Values estimated by a neural network for materials that may not exist (not simulated directly)

Calculations on LaCoIn$_5$ (space group P4/mmm) with ML-DFT-r2SCAN yield an elastic constant C$_{66}$ of 41 GPa.

Calculations on CaLaZr$_3$Ta (space group P2/c) with ML-DFT-r2SCAN yield an elastic constant C$_{66}$ of 23 GPa.

With ML-DFT-r2SCAN, we obtain for Li$_8$GaGeAs (space group C2) an elastic constant C$_{66}$ of 34 GPa.

With ML-r2SCAN+rVV10, we obtain for C$_{10}$H$_{12}$CuN$_2$O$_8$S$_2$ (space group P2$_1$/c) an elastic constant C$_{66}$ of 9 GPa.

Calculations on Ba$_2$AuP$_2$ (space group C2/m) with ML-DFT-r2SCAN yield an elastic constant C$_{66}$ of 29 GPa.

With ML-r2SCAN+rVV10, we obtain for C$_{10}$H$_{16}$MnO$_9$Se (space group P2$_1$) an elastic constant C$_{66}$ of 9 GPa.

Calculations on Al$_{35}$In$_5$Ga$_8$Ir$_3$Pt$_{21}$ (space group C2/c) with ML-DFT-r2SCAN yield an elastic constant C$_{66}$ of 58 GPa.

Calculations on Rh$_5$CuAu$_4$ (space group P4/mmm) with ML-DFT-r2SCAN yield an elastic constant C$_{66}$ of 66 GPa.

Calculations on CaCuRuGe$_2$ (space group I$\bar{4}$m2) with ML-DFT-r2SCAN yield an elastic constant C$_{66}$ of 48 GPa.

Calculations on Ti$_2$RuOs (space group P4/mmm) with ML-DFT-r2SCAN yield an elastic constant C$_{66}$ of 110 GPa.

Calculations on AuLa$_3$O$_6$ (space group P$\bar{1}$) with ML-DFT-r2SCAN yield an elastic constant C$_{66}$ of 50 GPa.

With ML-DFT-r2SCAN, we obtain for FrCuCl$_3$ (space group P2$_1$/c) an elastic constant C$_{66}$ of 10 GPa.